Surrogate-model predictions

According to surrogate r2SCAN+rVV10, the Os (0001)/BaO-terminated BaTiO₃ (001) interface (remark: this method failed a lab check: a work of adhesion's change between two substrates) has a work of separation of 0.88 J/m^2.